Machine-learning estimates, not calculations

formula; symmetry; system; method; remark; result
hexagonal La2O3; P-3m1; C on La's site next to Sb on La's site; estimated HSE06 hybrid DFT; -; E_b ((C(La)-Sb(La))′′′′′ from C(La)′′′ + Sb(La)′′, energy cost of separating the pair) 0.98 eV
alpha-SnO; P4/nmm, No. 129; Lu replacing Sn next to Ga replacing Sn; ML-predicted HSE06 hybrid DFT; shallow levels aren't counted; (-/2-) defect level below the bottom of the conduction band 0.16 eV
TiN; -; Mo–vacancy pair moving on the N sublattice; ML-r2SCAN meta-GGA; -; migration barrier 3.92 eV
α-quartz GeO2; -; Hf replacing Ge next to C replacing O; estimated HSE06 hybrid DFT; -; E_b ((C(O)-Hf(Ge))^{••} from C(O)^{••} + Hf(Ge)^{×}, energy cost of separating the pair) 0.38 eV
HfZrO4; Pc; F on O's site next to Si on Hf's site, an ordered alloy; surrogate HSE06 hybrid DFT; -; E_b (neutral defects, energy cost of separating the pair) 0.8 eV
ferroelectric orthorhombic HfO2; -; interstitial Cr next to the Hf vacancy; ML-HSE06 hybrid DFT; -; E_b ((V(Hf)-Cr(i))′′′′ from V(Hf)′′′′ + Cr(i)^{×}, energy cost of separating the pair) 1.48 eV
MgO; -; Y–vacancy pair moving on the Mg sublattice, q=-1; estimated HSE06 hybrid DFT; -; migration barrier 2.77 eV
zinc-blende ZnS; F-43m; C on Zn's site next to a vacancy of S; ML-predicted HSE06 hybrid DFT; shallow levels aren't counted; (4+/2+) defect level above the top of the valence band 0.58 eV
AlN; -; interstitial Na next to Mo replacing Al; ML-estimated HSE06 hybrid DFT; shallow levels aren't counted; (0/-) defect level above the top of the valence band 4.84 eV
alpha-Al2O3; R-3c; Y on Al's site next to interstitial Mn; estimated HSE06 hybrid DFT; -; E_b ((Y(Al)-Mn(i))^{•••} from Y(Al)^{×} + Mn(i)^{•••}, energy cost of separating the pair) 0.3 eV
NiSi; Pnma; Mg migration by the vacancy mechanism, orthorhombic, on Si's site, paired with a vacancy of Si; ML-estimated r2SCAN meta-GGA; -; migration barrier 1.95 eV
diamond cubic Si; Fd-3m; Au on Si's site next to interstitial Cl; ML-estimated HSE06 hybrid DFT; -; E_b (neutral defects, energy cost of separating the pair) 1.64 eV
monoclinic ZrO2; P21/c; Te on O's site next to interstitial Li; estimated HSE06 hybrid DFT; shallow levels aren't counted; (5+/3+) defect level above the top of the valence band 1.02 eV
sinoite (Si2N2O); -; As replacing O next to Al replacing Si; ML-HSE06 hybrid DFT; shallow levels aren't counted; (0/-) defect level above the top of the valence band 2.3 eV
GaAs; -; Zn replacing Ga next to I replacing As; surrogate HSE06 hybrid DFT; -; E_b (neutral defects, energy cost of separating the pair) 2.08 eV
WSe2; P63/mmc; Si migration by the interstitial mechanism, bulk 2H, charge +2; ML-r2SCAN meta-GGA; -; migration barrier 1.2 eV
beta-Si3N4; P63/m; In on Si's site next to La on Si's site; ML-estimated HSE06 hybrid DFT; shallow levels aren't counted; (0/-) defect level above the top of the valence band 1.06 eV
cubic Y2O3; Ia-3; Li on Y's site next to Ni on Y's site; ML-predicted HSE06 hybrid DFT; -; E_b (E_F = E_v + E_g/2, energy cost of separating the pair) -0.14 eV
wurtzite GaN; P63mc; vacancy of N next to interstitial F; estimated HSE06 hybrid DFT; -; E_b (E_F = E_v + E_g/2, energy cost of separating the pair) 1.72 eV
Ge; -; Co interstitial migration, q=0; surrogate HSE06 hybrid DFT; -; migration barrier 0.11 eV
TiO2; P42/mnm, No. 136; W interstitial migration, rutile, q=+4; ML-estimated r2SCAN meta-GGA; -; migration barrier 1.75 eV
cubic BAs; F-43m; Ca on B's site next to interstitial vanadium (V, which isn't a vacancy); ML-estimated HSE06 hybrid DFT; -; E_b (p-type limit, E_F = E_v, energy cost of separating the pair) 0.59 eV
c-In2O3; -; Sr replacing In next to Sb replacing In; estimated HSE06 hybrid DFT; shallow levels aren't counted; (2+/+) defect level above the top of the valence band 0.09 eV
zircon (ZrSiO4); -; Ta replacing Zr next to Ca replacing Zr; surrogate HSE06 hybrid DFT; -; E_b ((Ca(Zr)-Ta(Zr))^{•} from Ca(Zr)^{×} + Ta(Zr)^{•}, energy cost of separating the pair) 0.19 eV
ZnTe; -; In interstitial migration, q=+1; ML-r2SCAN meta-GGA; -; migration barrier 1.05 eV
β-Ga2O3; C2/m; C on Ga's site next to Si on Ga's site; surrogate HSE06 hybrid DFT; -; E_b ((C(Ga)-Si(Ga))^{••} from C(Ga)^{•} + Si(Ga)^{•}, energy cost of separating the pair) 0.09 eV
low quartz (SiO2); -; O interstitial next to interstitial Cr; ML-estimated HSE06 hybrid DFT; -; E_b (E_F = E_v + E_g/2, energy cost of separating the pair) 3.25 eV
hafnon (HfSiO4); -; Ta replacing Hf next to S replacing O; ML-predicted HSE06 hybrid DFT; -; E_b ((S(O)-Ta(Hf))^{•••} from S(O)^{••} + Ta(Hf)^{•}, energy cost of separating the pair) -0.48 eV
C; Fd-3m; S on C's site next to interstitial Fe; estimated HSE06 hybrid DFT; shallow levels aren't counted; (-/2-) defect level above the top of the valence band 5.24 eV
4H-SiC; P63mc, No. 186; Pd replacing Si next to antisite C on the Si sublattice; ML-estimated HSE06 hybrid DFT; shallow levels aren't counted; (+/0) defect level above the top of the valence band 0.36 eV
rhombohedral perovskite LaAlO3; -; interstitial Na next to interstitial H; estimated HSE06 hybrid DFT; -; E_b (E_F = E_v + E_g/2, energy cost of separating the pair) 0.03 eV
GaP; -; P vacancy next to In replacing Ga; estimated HSE06 hybrid DFT; -; E_b (n-type limit, E_F = E_c, energy cost of separating the pair) 0.65 eV